Machine-learning estimates for real and hypothetical materials

When cubic N4SiTa3 (Pm-3m) is calculated with ML-DFT (r2SCAN), the compression modulus is 285 GPa.